Values estimated by a neural network for possibly hypothetical materials (not first-principles results):

single-layer MoTe2 supported on Zn(10-10) / ML-r²SCAN+rVV10 / unrelaxed work of adhesion 0.43 J/m2
a-SiO2/a-HfO2 heterostructure with a ternary oxide interlayer of 75 cation% Nb and 25 cation% Ga / ML-r²SCAN (remark: a learned potential made the glass; this method failed a lab check; the HfO2 is largely crystalline) / ΔVT -0.093 V
Ca3MgPd4 [P4/mmm] / ML-GGA-PBEsol / formation energy -0.59 eV/atom
interface of InxGa1−xN (x = 0.1875) with AlN grown on Al0.1875Ga0.8125N(10−10) / ML-HSE06 + SOC (remark: this method failed a lab check) / conduction band offset of AlN with respect to In0.1875Ga0.8125N 1.65 eV
(10-13)-oriented AlCTa2 surface [P63/mmc] / ML-RPBE / adsorption energy of atomic oxygen at the GGA-RPBE level -2.35 eV
BiNb8O32Sb7 [Cm] / ML-G0W0 with spin-orbit coupling / estimated E_gap 3.56 eV
interface of BiGaO3 with KTaO3 grown on Ba0.5Pb0.5Zr0.5Ge0.5O3(001) / an ML model of a dielectric-dependent hybrid + SOC (remark: this method failed a lab check) / valence band offset of BiGaO3 with respect to KTaO3 0.74 eV
interface between Co(0001) and TiO2-terminated BaTiO3(001) (cubic perovskite type) / ML-r²SCAN+rVV10 with HSE06 band edges / n-SBH 0.11 eV
interface between Sn(100) and Ta3N5(011) (pseudobrookite type) / ML-r²SCAN+rVV10 (remark: this method failed a lab check) / ideal work of separation 0.77 J/m2
(116)-oriented As3Pd3Sr2 surface [Immm] / an ML model of the study of adsorption in HSE06 (starting from r²SCAN's structures) / DFT-HSE06 adsorption energy of atomic carbon 3.72 eV
Ge0.8Ba0.2O1.8/4H-SiC / ML-r²SCAN with hybrid band edges (remark: a learned potential made the glass; this method failed a lab check) / conduction band offset (CBO, barrier for electrons) 0.16 eV
BaN2Nb2O11 [R-3c] / ML-r²SCAN / estimated E_gap 2.88 eV
Na(110) on NiGe(210) (MnP structure) / ML-r²SCAN+rVV10 (remark: this method failed a lab check) / ideal work of separation 1.45 J/m2
CaSc5As5O14F6 [Cm] / ML-r²SCAN / static dielectric constant κ 10.2
β-Ta2N(10-10)/antiperovskite K3OI(100) junction / ML-r²SCAN+rVV10 (remark: this method failed a lab check) / ideal work of separation 2.31 J/m2
Ni3Ge/Ge(111) / ML-r²SCAN with HSE06 band edges (remark: this method failed a lab check) / n-SBH 0.64 eV
interface between Ir(001) and Si-terminated La2SiO5(010) (X1 oxyorthosilicate type) / ML-r²SCAN+rVV10 with HSE06 band edges / n-SBH 2.91 eV
amorphous Hf63Si20Al17 oxynitride with 28% N / ML-r²SCAN (remark: a learned potential made the glass) / static relative permittivity εr 16.2
melt-quenched amorphous Al0.59Si0.25B0.16Ox / ML-r²SCAN+rVV10 (remark: a learned potential made the glass) / gravimetric density 2.69 g cm⁻³
hexagonal SrAgP(0001) covered by cubic YZn(100) / ML-r²SCAN+rVV10 with HSE06 band edges (remark: this method failed a lab check) / n-SBH 0.80 eV
melt-quenched amorphous S0.78Ge0.13Se0.09 / ML-r²SCAN+D3 (remark: a learned potential made the glass) / formation energy E_f -0.06 eV/atom
FrK3S2 [Pnma] / ML-r²SCAN / isotope-pure κph at room temperature, averaged over directions (BTE, r2SCAN) 0.70 W/m-K
CdH4KRb [Cmcm] / ML-r²SCAN / electron effective mass m* 0.58 m0
RaTcO3 [R-3m] / ML-r²SCAN (remark: without LO-TO splitting) / top zone-centre optical mode 703 1/cm